- YPdV [Amm2]: ML-DFT-r2SCAN magnetisation μ_0M 0.01 T
- KNa3Sc8Ag4O16 [Pc]: ML-DFT-r2SCAN net magnetic moment μ 0.00 μB/atom
- Na3SrAl3H10N8 [P2/m]: ML-DFT-r2SCAN net magnetic moment μ 0.00 μB/atom
- BaSn(PO4)2 [C2/m], temperature: 300 K: ML-DFT-r2SCAN median group velocity v_g of the heat carriers 2.5 km/s